Neural-network predictions for possibly hypothetical materials (not simulated directly):

crystal, symmetry, method, remark, result
KPN2, P-1, ML-r2SCAN meta-GGA, -, modulus of elasticity in shear 43.4 GPa
non-crystalline Se0.53Ge0.29Te0.18, -, ML-r²SCAN+rVV10, a learned potential made the glass, Young's modulus 16.0 GPa